Neural-network predictions for known or invented materials (not simulated directly):

Compound & Symmetry & Theory & CBM effective mass [m_e] \\
\hline
Co3Se4O10Br2 & C2/m & ML-r²SCAN+U & 7.8 \\
monoclinic C$_{16}$H$_{14}$N$_{4}$O$_{6}$ & P2/c & ML-r2SCAN & 5.9 \\
monoclinic K$_{2}$TiH$_{2}$F$_{8}$ & P2$_{1}$/c & ML-r2SCAN & 48 \\
hexagonal KGa(HPO$_{3}$)$_{2}$ & P6$_{3}$mc & ML-r²SCAN+U & 0.59 \\